# Estimates from a network trained on simulations for materials that may not exist (not calculations)

Calculations on BL Nb2S6I with ML-r2SCAN+rVV10 (remark: this method failed a lab check) yield a work of separation of 0.27 J/m².
Calculations on BL FeBr2 with ML-r2SCAN+rVV10 (remark: this method failed a lab check) yield a work of separation of 0.21 J/m².
With ML-r2SCAN+rVV10, we obtain for bilayer NbTe2 in the 1T′ phase (remark: this method failed a lab check) a work of separation of 0.45 J/m².
With ML-r2SCAN+rVV10, we obtain for BL CdPSe3 (remark: this method failed a lab check) a work of separation of 0.25 J/m².
Calculations on BL TiNbSe4 with ML-r2SCAN+rVV10 (remark: this method failed a lab check) yield a work of separation of 0.36 J/m².
With ML-r2SCAN+rVV10, we obtain for BL Sb2PdS6 (remark: this method failed a lab check) a work of separation of 0.29 J/m².
Calculations on bilayer BiGeTe3 with ML-r2SCAN+rVV10 (remark: this method failed a lab check) yield a work of separation of 0.29 J/m².
With ML-r2SCAN+rVV10, we obtain for BL MnS (remark: this method failed a lab check) a work of separation of 0.38 J/m².
Calculations on BL PbBi2S4 with ML-r2SCAN+rVV10 (remark: this method failed a lab check) yield a work of separation of 0.28 J/m².
Calculations on BL CuC2Se2O6F6 with ML-r2SCAN+rVV10 (remark: this method failed a lab check) yield a work of separation of 0.20 J/m².
Calculations on BL SSe with ML-r2SCAN+rVV10 (remark: this method failed a lab check) yield a work of separation of 0.28 J/m².
With ML-r2SCAN+rVV10, we obtain for BL Hg3AsSe4Te (remark: this method failed a lab check) a work of separation of 0.34 J/m².
Calculations on bilayer CrCu2Se4 with ML-r2SCAN+rVV10 (remark: this method failed a lab check) yield a work of separation of 0.35 J/m².
Calculations on bilayer VNiTe5 with ML-r2SCAN+rVV10 (remark: this method failed a lab check) yield a work of separation of 0.37 J/m².
With ML-r2SCAN+rVV10, we obtain for bilayer GaSiS (remark: this method failed a lab check) a work of separation of 0.25 J/m².
Calculations on BL NiSe2I2 with ML-r2SCAN+rVV10 (remark: this method failed a lab check) yield a work of separation of 0.27 J/m².